Crystal  Symmetry  Case  Method  Result
Ca2Ga2Se5  P-3m1  neutral Ca vacancy, Ca-rich  ML-r2SCAN  energy of formation 5.88 eV
Na2Mg3BeAl2O8  R-3m  -  ML-r2SCAN  hole effective mass mp* 3.08 m0